Estimates for ideal, clean interfaces

| Compound | Functional | Remark | Work of separation [J/m²] |
|---|---|---|---|
| M-LiTa3O8 (110)/monoclinic TaON (100) | ML-r2SCAN+rVV10 | - | 0.94 |
| Cu3Au(111) on SnO2-ended BaSnO3(001) (cubic perovskite structure) | ML-r2SCAN+rVV10 | this method failed a lab check: a work of adhesion's change between two substrates | 1.44 |
| cubic TaN (100)/pyrite-type PdAs2 (100) | ML-r2SCAN+rVV10 | - | 2.35 |
| hexagonal MoC (10-10)/rhombohedral Bi2Te2Se (0001) | ML-r2SCAN+rVV10 | this method failed a lab check: work of separation | 0.49 |
| C15 HfMo2 (110)/β-Ba2TiO4 (10-1) | ML-r2SCAN+rVV10 | this method failed a lab check: work of separation | 2.04 |
| orthorhombic MoP2 (021)/hexagonal La (0001) | ML-r2SCAN+rVV10 | - | 2.88 |
| orthorhombic IrSi (101)/AuCu3-type TmIn3 (111) | ML-r2SCAN+rVV10 | - | 2.33 |
| Fd-3m LiGa(100) on F-43m DyNiSb(100) | ML-r2SCAN+rVV10 | this method failed a lab check: work of separation | 1.96 |